melt-quenched amorphous Al0.45Si0.35Ta0.2O1.875; ML-r2SCAN (remark: a learned potential made the glass); ΔE_form: -2.99 eV per atom